Machine-learning estimates, not calculations

tetragonal YPO4 (100) with a rhombohedral RbLuO2 (0001) overlayer; surrogate r²SCAN+rVV10; W_sep 0.45 J/m^2